None of the values below was calculated or measured; each is a machine-learned estimate of what the named method would yield. Some random noise has been added.

Note on an overlayer of Au(111) on rutile-structured RuO2(100) with 2.1 atoms/nm² of Cr at the buried interface (remark: this method has passed no lab check, and failed one on pairs that react): work of separation with ML-r2SCAN+rVV10 is 1.01 J/m^2.
For reference, the ML-DFT-r2SCAN relaxed separation work for the interface between CuZn(110) and rock salt-structured ZrN(001) containing N at an areal density of 5.3 nm^-2 (remark: not checked against measurements) is about 1.7 J/m^2.
Density functional theory with ML-DFT-r2SCAN puts the work of separation (relaxed separated slabs minus the joined interface, per unit area, with the impurity on its preferred side) for the Au(111)/TiO2-terminated cubic perovskite-structured SrTiO3(001) interface after the addition of 2.2 atoms/nm² of N (remark: not checked against measurements) at about 0.6 J/m^2.
The short answer is that the ML-r2SCAN+rVV10 work of separation (relaxed separated slabs minus the joined interface, per unit area, with the impurity on its preferred side) for Cr(110) in contact with niobium monoxide-structured NbO(110) across an interface containing C at an areal density of 12.0 nm^-2 (remark: this method has passed no lab check, and failed one on pairs that react) is about 2.4 J/m^2.
The interfacial work of separation for the La(111)/CrB-structured TaB(111) boundary decorated with an amount of F equivalent to 0.86 ML (remark: not checked against measurements), according to ML-DFT-r2SCAN, is 2.4 J/m^2.
The ML-r2SCAN+rVV10 result for the relaxed separation energy per unit area of the Ta(110)/B-type pentoxide-structured Ta2O5(100) interface after the addition of Al impurities at 7.5e14 cm⁻² (remark: this method failed a lab check: a work of adhesion's change between two substrates) is 1.3 J/m^2.
